Machine-learning estimates (not calculations)

At the ML-HSE06 hybrid DFT level, a (11$\bar{2}$) slab of CsLaCdO$_3$ in P2$_1$/m, No. 11 (from the bulk band edges) shows an IP of 4.99 eV. According to ML-r2SCAN meta-GGA, MoNi3 in Pmmn has an electron-phonon resistivity at 300 K of 24.4 μΩ-cm. At the ML-r2SCAN with HSE06 band edges level, K on Sr's site in SrCaGa2BrClO4 in P-1 (in the growth that favours it most) (remark: further charges may be stable) shows a ΔH$_f$ (E$_F$ = E$_{VBM}$ + E$_g$/2) of 0.69 eV. At the ML-r2SCAN+rVV10 with HSE06 band edges level, Ru substituting for Cu in CuCdAlTe$_3$ in Cm, No. 8 (growth conditions giving the lowest defect formation energy) (remark: further charges may be stable) shows a ΔH$_f$ (E$_F$ = E$_{VBM}$ + E$_g$/2) of 2.62 eV. At the ML-r2SCAN meta-GGA level, Cs2RbNdF6 in P21/c shows a hole eff. mass of 14.8 m_e. At the ML-r2SCAN meta-GGA level, a neutral Y vacancy in Y$_6$Mg$_{23}$Sb in Fm$\bar{3}$m, No. 225 (Y-rich growth conditions) shows a defect formation enthalpy ΔH$_f$ of 2.32 eV. According to ML-BEEF-vdW, on RPBE's structures, the (001) surface of Ag3Se2 in P21/m has a H adsorption energy (BEEF-vdW) of 0.32 eV. According to ML-HSE06 hybrid DFT, a H vacancy in Ba(SH)Br in Pnma, No. 62 (remark: further charges may be stable) has a (0/-) thermodynamic transition level above the valence band edge of 2.06 eV.